Machine-learning estimates, not calculations

Formula  Symmetry  System  Method  Result
HfO2  Pca21  Y on Hf's site next to interstitial N  surrogate HSE06  binding energy (positive if they attract) (Y_Hf(-1) + N_i(+2) → Y_Hf–N_i(+1)) 0.55 eV
wurtzite GaN  -  single O interstitial paired with Cd at a site normally held by Ga at nearest-neighbour distance  ML-HSE06  Fermi-level-dependent binding energy at the conduction band's bottom -0.78 eV
zinc-blende GaP  -  Mg on Ga's site next to a vacancy of Ga  estimated HSE06  energy gain upon Mg_Ga(-1) + v_Ga(-1) → Mg_Ga–v_Ga(-2) 0.03 eV
diamond-cubic Ge  Fd-3m  Te in place of one Ge atom next to an extra, interstitial Li atom  ML-HSE06  binding energy (positive if they attract) (Te_Ge(+2) + Li_i(+1) → Te_Ge–Li_i(+3)) -0.56 eV